Machine-learning estimates for known or invented materials (not calculations)

Calculations on MgAg on GaAs(110) with ML-r2SCAN yield an interface energy of 0.51 J/m².
With ML-r2SCAN, we obtain for the Ga2AsSb (001)/IrSn2 interface an interface energy of 0.78 J/m².
Calculations on the InP (110)/V3Pd interface with ML-r2SCAN yield an interface energy of 0.21 J/m².
With ML-r2SCAN, we obtain for the ZnTe (110)/Hf2Ga3 interface an interface energy of 0.97 J/m².
Calculations on the AlAs (110)/NiAl interface with ML-r2SCAN yield an interface energy of 1.43 J/m².
With ML-r2SCAN, we obtain for Ta2AlC on N-terminated diamond(110) an interface energy of 4.44 J/m².
Calculations on the Si (001)/YZn interface with ML-r2SCAN yield an interface energy of -0.34 J/m².
With ML-r2SCAN, we obtain for the GaP (001)/NbPtSi interface an interface energy of 1.23 J/m².
Calculations on ScAl3 on AlAs(110) with ML-r2SCAN yield an interface energy of 0.85 J/m².
With ML-r2SCAN, we obtain for the AlSb (001)/WIr3 interface an interface energy of 0.69 J/m².
Calculations on TiRe on BAs(110) with ML-r2SCAN yield an interface energy of 0.61 J/m².
Calculations on the InGaP2 (110)/Ru2Si interface with ML-r2SCAN yield an interface energy of 0.64 J/m².
With ML-r2SCAN, we obtain for the AlP (001)/ErS interface an interface energy of 0.41 J/m².
Calculations on the c-BN (110)/ErBi interface with ML-r2SCAN yield an interface energy of 2.72 J/m².
Calculations on the O-terminated diamond (001)/NbSi2 interface with ML-r2SCAN yield an interface energy of -1.70 J/m².
Calculations on CoSn2 on GaN(10-10) with ML-r2SCAN yield an interface energy of 1.40 J/m².
With ML-r2SCAN, we obtain for WIr on AlN(000-1) an interface energy of 2.80 J/m².
With ML-r2SCAN, we obtain for the 4H-SiC (0001)/YCu2 interface an interface energy of 1.21 J/m².
Calculations on the BAs (001)/CaAu5 interface with ML-r2SCAN yield an interface energy of 0.17 J/m².
Calculations on the GaN (10-10)/ZrPd3 interface with ML-r2SCAN yield an interface energy of 1.34 J/m².
Calculations on the β-Ga2O3 (100)/PtGe interface with ML-r2SCAN yield an interface energy of 1.62 J/m².
Calculations on PtSi on GaP(110) with ML-r2SCAN yield an interface energy of 0.83 J/m².
Calculations on the InGaAs2 (001)/TiCr2 interface with ML-r2SCAN yield an interface energy of 0.27 J/m².
Calculations on the ZnO (0001)/Li interface with ML-r2SCAN yield an interface energy of -6.66 J/m².
With ML-r2SCAN, we obtain for the Ga2AsSb (001)/Ti2N interface an interface energy of 0.86 J/m².
Calculations on the BeTe (001)/Pt3Ga interface with ML-r2SCAN yield an interface energy of 0.55 J/m².
With ML-r2SCAN, we obtain for the Cd2SeTe (001)/ScSb interface an interface energy of -0.37 J/m².
With ML-r2SCAN, we obtain for MgGa2 on Ge(110) an interface energy of 0.57 J/m².
With ML-r2SCAN, we obtain for Zr5Si3 on AlGaN2(10-10) an interface energy of 0.75 J/m².
Calculations on the Si (111)/Ge3Sn interface with ML-r2SCAN yield an interface energy of 0.55 J/m².
With ML-r2SCAN, we obtain for the Ga2AsP (110)/ZrNi interface an interface energy of -0.22 J/m².
Calculations on the 4H-SiC (0001)/V3Si interface with ML-r2SCAN yield an interface energy of 2.05 J/m².